Learned estimates of DFT results for possibly hypothetical materials (not simulated directly):

We ran ML-r2SCAN, quasi-harmonic to first order on CaRh2Si in P6_3/mmc, hexagonal and found that its r²SCAN orientation-averaged coefficient of linear thermal expansion at 300 K is 10.7 ppm/°C. When Y3SiN in Cmcm is calculated with ML-DFT-r2SCAN, the mean linear CTE at 300 K is 9.2 ppm/°C. We ran ML-r2SCAN, quasi-harmonic to first order on Au4Ga2Sn in Cmmm and found that its r²SCAN orientation-averaged coefficient of linear thermal expansion at 300 K is 19.2 ppm/°C. We ran ML-r2SCAN+rVV10, quasi-harmonic to first order on K2LiVO4 in P21/c and found that its r²SCAN orientation-averaged coefficient of linear thermal expansion at 300 K is 23.5 ppm/°C.